Rough figures, taken from calculations and perturbed at random.

Our approximate HSE06 hybrid DFT estimate of the binding energy (positive if they attract) (between neutral defects) for v_O–Ta_Zr in m-ZrO2 is about 0.68 eV.
Approximate HSE06 hybrid DFT puts the migration barrier (in all three dimensions) for diffusion of the N_O-v_O complex in rhombohedral LaAlO3 (R-3c, rhombohedral, +1 charge state) at 1.03 eV.
For P3121 GeO2(10-10) on Pnna SnWO4(010), the valence offset (film less substrate) at the approximate r²SCAN+rVV10 with HSE06 band edges level of theory is about -3.17 eV.
The approximate HSE06 hybrid DFT prediction for the binding energy (positive if they attract) (Fermi level at the valence band's top) of Be on Ga's site next to Mn on Ga's site in wurtzite GaN (P63mc) is about 0.1 eV.
When O as an interstitial at the interface of Ge on Si(111) (1.95×10¹⁴ per cm²) is treated with approximate r2SCAN meta-GGA, the segregation energy (from the interior of Si) is 0.02 eV.
If approximate r2SCAN meta-GGA is used for diffusion of the Si_Co-v_Co complex in hcp Co (P63/mmc, hexagonal), the resulting activation energy of diffusion is about 2.2 eV.
Applied to B on Si's site next to interstitial Cu in alpha-quartz SiO2 (P3221), approximate HSE06 hybrid DFT gives the transition level below conduction band (+1/0) as about 5.24 eV.
Approximate r²SCAN (Ansatz, relaxing) segregation energy per defect for the B-doped W Σ7(123) grain boundary (interstitial site 1): about -3.2 eV.
When Ti_Al–Be_Al in AlN is treated with approximate HSE06 hybrid DFT, the binding energy (positive if they attract) (between neutral defects) is 3.24 eV.
For the migration barrier (within the (0 0 1) plane) for Sn migration by the interstitial mechanism in AlN (P63mc, wurtzite, charge 0) (remark: r2SCAN's barrier changed by +0.33 eV from the smaller supercell to the larger, so it may not be converged in the cell's size), the approximate r2SCAN meta-GGA value is 1.1 eV.
Here the segregation energy per defect for the Cu Σ13(510) GB (structure 2) with C substituted for Cu at the tight site is given by approximate r2SCAN meta-GGA as about -1.1 eV.
The metastable transition level below conduction band (-2/-3) for Zn_Al–Ge_Al in alpha-Al2O3 (R-3c, rhombohedral), according to approximate HSE06 hybrid DFT, is -0.14 eV.
Note that the approximate r2SCAN meta-GGA migration barrier (along [1 -1 -1]) for interstitial S (S_i) diffusion in rhombohedral LiTaO3 (R3c, rhombohedral, -2 charge state) (remark: In r2SCAN a form with the displaced host atom further from the guest, or the host further rearranged, lies up to 0.3 eV below the lowest compact form; The lowest form's or the saddle's largest moves, in the smaller cell and then in HSE06, add up to over 0.8 Å, so HSE06's value is less sure) is 0.9 eV.
If you need the work of separation for a Zn(0001) coating on B-type pentoxide-type Ta2O5(111) (remark: this method failed a lab check: a work of adhesion's change between two substrates), approximate r²SCAN+rVV10 gives about 0.67 J/m².
Method: approximate r2SCAN meta-GGA; property: transition level above valence band (0/-2); structure: Mg on Al's site next to interstitial H in alpha-Al2O3 (R-3c); value: about 5.59 eV.
Our approximate HSE06 hybrid DFT estimate of the binding energy (positive if they attract) (between neutral defects) for v_P–N_P in GaP (remark: N_P–v_P can rearrange into a lower defect; v_P can rearrange into a lower defect) is 0.1 eV.
Result for a Σ3(112) boundary in tungsten (3-fold cell) with F segregated to interstitial site 1, Si to interstitial site 3 and S to the tight substitutional site, approximate r²SCAN (Ansatz, on a learned potential's structure, mesh ang: 24, spin orbit: True) level, segregation energy per defect: about -0.38 eV.
